Q: What does ML-DFT (r2SCAN) give for O$_{8}$P$_{3}$Sc(100) surface [Cm]?
A: The E$_{surf}$ is 0.49 J m⁻².

Q: What does ML-DFT (r2SCAN) give for the (110) facet of CsCl (cesium chloride) [Fm$\bar{3}$m]?
A: The E$_{surf}$ is 0.15 J m⁻².

Q: What does ML-r2SCAN+rVV10 give for the (001) facet of Cs$_{2}$UO$_{4}$ (cesium uranate) [I4/mmm]?
A: The E$_{surf}$ is 0.22 J m⁻².

Q: What does ML-DFT (r2SCAN) give for intermetallic Ta$_{2}$Ti$_{14}$Be$_{3}$Nb$_{4}$(112) surface [I4mm]?
A: The E$_{surf}$ is 2.18 J m⁻².